Output of a DFT surrogate for real and hypothetical materials (not first-principles results).

Crystal & Space group & Method & Result \\
\hline
film of hexagonal Zr5Al3C(10-10) on tetragonal CuInS2(110) & - & ML-r²SCAN+rVV10 & shortest distance across 2.3 Å \\
Fe3NdO6Sb & P31m, #157 & ML-r²SCAN+U and HSE06 & strongest infrared line's intensity 2170 km/mol \\